According to ML-r²SCAN, Mn3AlGa3FeC4 in P1 (remark: probably metallic, and in good metals electrons carry most of the heat) has a minimum lattice thermal conductivity of 1.5 W/(m K).
At the ML-r²SCAN level, Sr3Zn4P4 in Immm (remark: probably metallic, and in good metals electrons carry most of the heat) shows a minimum lattice thermal conductivity of 0.80 W/(m K).
According to ML-r²SCAN, BaAu2Ge2 in P4/nmm (remark: probably metallic, and in good metals electrons carry most of the heat) has a minimum lattice thermal conductivity of 0.48 W/(m K).
According to ML-r²SCAN, La2NiFeIn4 in Amm2 (remark: probably metallic, and in good metals electrons carry most of the heat) has a minimum lattice thermal conductivity of 0.53 W/(m K).
At the ML-r²SCAN level, La4Nb2Zn9Ni16Sn in I-43m (remark: probably metallic, and in good metals electrons carry most of the heat) shows a minimum lattice thermal conductivity of 0.83 W/(m K).
At the ML-r²SCAN level, HfAg3Ni4 in P4/mmm (remark: probably metallic, and in good metals electrons carry most of the heat) shows a minimum lattice thermal conductivity of 0.9 W/(m K).
According to ML-r²SCAN+rVV10, ThBi2 in P4/nmm (remark: probably metallic, and in good metals electrons carry most of the heat) has a minimum lattice thermal conductivity of 0.36 W/(m K).
According to ML-r²SCAN, Co14Pd in P42/mnm (remark: probably metallic, and in good metals electrons carry most of the heat) has a minimum lattice thermal conductivity of 1.3 W/(m K).
At the ML-r²SCAN level, Ba2InAl7 in P-4m2 (remark: probably metallic, and in good metals electrons carry most of the heat) shows a minimum lattice thermal conductivity of 0.73 W/(m K).
At the ML-r²SCAN+rVV10 level, Ga3Te2S2 in C2/m shows a minimum lattice thermal conductivity of 0.53 W/(m K).
At the ML-r²SCAN level, Zr3MnIr2 in Cmmm (remark: probably metallic, and in good metals electrons carry most of the heat) shows a minimum lattice thermal conductivity of 0.70 W/(m K).
At the ML-r²SCAN+U level, Ni6ScO8 in Fm-3m shows a minimum lattice thermal conductivity of 1.7 W/(m K).
According to ML-r²SCAN+rVV10, Sr3GaSb3 in Pnma has a minimum lattice thermal conductivity of 0.43 W/(m K).
According to ML-r²SCAN, Ni2IrInB in P4/mmm (remark: probably metallic, and in good metals electrons carry most of the heat) has a minimum lattice thermal conductivity of 1.0 W/(m K).
At the ML-r²SCAN level, La2Ir3 in Cmcm (remark: probably metallic, and in good metals electrons carry most of the heat) shows a minimum lattice thermal conductivity of 0.47 W/(m K).
At the ML-r²SCAN level, TiTe2Ru2Pb2 in P1 shows a minimum lattice thermal conductivity of 0.46 W/(m K).
At the ML-r²SCAN level, LaTiRuO6 in P3 shows a minimum lattice thermal conductivity of 1.3 W/(m K).
At the ML-r²SCAN level, V2CdNi3Sb4 in Immm (remark: probably metallic, and in good metals electrons carry most of the heat) shows a minimum lattice thermal conductivity of 0.74 W/(m K).
According to ML-r²SCAN, MgMn4Al2Ga in Pmn21 (remark: probably metallic, and in good metals electrons carry most of the heat) has a minimum lattice thermal conductivity of 1.1 W/(m K).
According to ML-r²SCAN+U, Ti3Al3O4F10 in P2_12_12 has a minimum lattice thermal conductivity of 1.9 W/(m K).
At the ML-r²SCAN level, MoNi2Pd5 in Pbam (remark: probably metallic, and in good metals electrons carry most of the heat) shows a minimum lattice thermal conductivity of 1.0 W/(m K).
According to ML-r²SCAN, Hf2CrSi2 in P4/mbm (remark: probably metallic, and in good metals electrons carry most of the heat) has a minimum lattice thermal conductivity of 1.0 W/(m K).
At the ML-r²SCAN level, Zn6CoPt in P4/mmm (remark: probably metallic, and in good metals electrons carry most of the heat) shows a minimum lattice thermal conductivity of 0.9 W/(m K).
According to ML-r²SCAN+rVV10, Ca6Sb3O in Cmc21 (remark: probably metallic, and in good metals electrons carry most of the heat) has a minimum lattice thermal conductivity of 0.49 W/(m K).